Machine-learning estimates for materials that may not exist

Ba-Pt-Al compound Ba₃Pt₂Al₉ (space group Immm) by ML-r2SCAN => reflectance at 550 nm 51.5 %
Ni-Rh-Zn compound NiRh₂Zn (space group P4/mmm) by ML-r2SCAN => reflectance at 550 nm 65.7 %
Sc-Re-Ir compound Sc₆Re₅Ir (space group Immm) by ML-r2SCAN => reflectance at 550 nm 45.9 %
Pd-Ga compound Pd₅Ga₃ (space group Cmmm) by ML-r2SCAN => reflectance at 550 nm 57.0 %
La₂O₂In (space group Immm) by ML-r2SCAN => reflectance at 550 nm 32.0 %
SrCu8Ag4 (space group I4/mmm) by ML-r2SCAN => reflectance at 550 nm 64.6 %
V-Fe-Ti compound V₄FeTi₃ (space group Pmmm) by ML-r2SCAN => reflectance at 550 nm 52.6 %
La-Ta-Au compound La₅TaAu₄ (space group P4/mmm) by ML-r2SCAN => reflectance at 550 nm 60.3 %
La-Mg-Zn compound LaMg₆Zn₄ (space group P6̄m2) by ML-r2SCAN => reflectance at 550 nm 69.7 %
Ba₂NiCuC (barium nickel copper carbide) (space group Pca2₁) by ML-r2SCAN => reflectance at 550 nm 43.2 %
Mn-Ni-Ga compound Mn₂Ni₃Ga (space group P3̄m1) by ML-r2SCAN => reflectance at 550 nm 45.6 %
Nd₂GaSe (neodymium gallium selenide) (space group Cmcm) by ML-r²SCAN+rVV10 => reflectance at 550 nm 37.0 %